# Values estimated by a neural network for materials that may not exist (not calculations)

LiGa3Sb3AsF16 in P2/c, No. 13 was studied in ML-DFT-r2SCAN, where its ε_elec from r2SCAN equals 2.8.

the lanthanum scandate (100) (orthorhombic perovskite type)–zinc(0001) interface was studied in ML-r²SCAN+rVV10 with HSE06 band edges, where its electron injection barrier equals 2.2 eV.

Within ML-DFT-r2SCAN, VIr9O2 in P4/mmm, No. 123 is found to have a plasma frequency of 5.1 eV.

Within ML-r²SCAN+rVV10 with HSE06 band edges, the Mo_{Ga} defect in Ag2GaAlSe4 in I-4, No. 82 (remark: further charges may be stable) is found to have a (0/1-) acceptor level above the valence band of 1.8 eV.

The N_{i} defect in CaSiO3 in C2/c, No. 15 was studied in an ML model of the study of a defect (r²SCAN, against HSE06's band edges) (remark: further charges may be stable), where its ΔHf of the defect at EF = E_VBM + Eg/2 in its most favorable growth limit equals 4.8 eV.

The V_{N}× defect in CaRu2GeN in Cmcm, No. 63 (N-rich) was studied in ML-DFT-r2SCAN, where its energy of formation equals 2.3 eV.

single-layer titanium trisulfide in contact with platinum(100) was studied in ML-r²SCAN+rVV10, where its unrelaxed W_sep equals 2.2 J/m².

Within an ML model of the study of adsorption in HSE06+D4 (starting from r²SCAN's structures), the (011) Y3Ni3Cu surface in Cmcm, No. 63 is found to have a ΔE_H* (HSE06+D4) of -1.0 eV.

Within ML-r²SCAN+rVV10, the (10-1) RhTe3Cl surface in C2/c, No. 15 is found to have an E_vac − E_VBM of 5.3 eV.

WTe8Se7O32 in P1, No. 1 was studied in ML-DFT-r2SCAN, where its predicted bandgap equals 2.9 eV.

Sr2Ga2O5 in Pbca was studied in ML-DFT-r2SCAN, where its isotope-pure κph at room temperature, averaged over directions (BTE, r2SCAN) equals 2.3 W/mK.

P-4m2 InGaP2(112) [zincblende (110)] on Fd-3m ZnAl2O4(110) was studied in ML-r²SCAN+rVV10 (remark: this method failed a lab check), where its interface separation energy equals 1.2 J/m².